ML estimates for real and hypothetical materials

SnCd3Te4 (P21/c), In on Cd's site by ML-r2SCAN+rVV10 with HSE06 band edges (remark: further charges may be stable) => (+1/0) thermodynamic transition level above the valence band edge 1.09 eV
film of VPt on Si(001), with segregated Ag by ML-r²SCAN => interfacial energy σ 0.51 J/m^2
F4 Ge9 Se16 (101) (I4̄), from the bulk band edges by ML-r²SCAN => ionization potential (IP) 6.56 eV
As1 Ca2 O8 Rb2 V1 (Pm) by ML-r²SCAN => B0 54 GPa